These calculated values have been blurred a little, so none is exact

With approximate HSE06 hybrid DFT, we obtain for a pair made of niobium on the hafnium site and scandium on the hafnium site (Nb(Hf)–Sc(Hf)) in baddeleyite-type HfO2 a binding energy (positive if they attract) (Nb_Hf(+1) + Sc_Hf(-1) → Nb_Hf–Sc_Hf(0)) of 0.16 eV.